Surrogate-model predictions

zirconium silicate in I4₁/amd, Ge hopping between interstitial positions, zircon-type, q=+2 / ML-DFT (r2SCAN) / migration barrier: 0.65 eV
zirconia in P4₂/nmc, Pt hopping between interstitial positions, tetragonal, q=0 / ML-predicted hybrid DFT (HSE06) / migration barrier: 1.43 eV
yttrium oxyfluoride in R3̄m, Mn hopping between interstitial positions, rhombohedral, q=+2 / estimated DFT (r2SCAN) / migration barrier: 1.98 eV
silicon carbide in P6₃mc, migration of the Bi(Si)–V(Si) pair, 4H, q=-1 / ML-estimated DFT (r2SCAN) / migration barrier: 4.16 eV